Q: What does ML-r2SCAN with HSE06 band edges give for Cu replacing Zn in ZnGa10O16 [#160] (remark: further charges may be stable)?
A: The transition level above valence band (0/-1) is 3.69 eV.

Task: estimate the ML-DD-RSH-CAM result for As replacing Se in K3NbSe4 [#62] (remark: further charges may be stable).
Answer: transition level above valence band (0/-1) 1.76 eV